A fitted model's guesses:

amorphous 51.2SiO2–19Nb2O5–29.8MgO (mol%) / ML-r²SCAN+rVV10 (remark: a learned potential made the glass) / formation energy -2.92 eV/atom
In2RhSc in I4/mmm, #139, (107) surface plane / ML-r²SCAN / work function 4.04 eV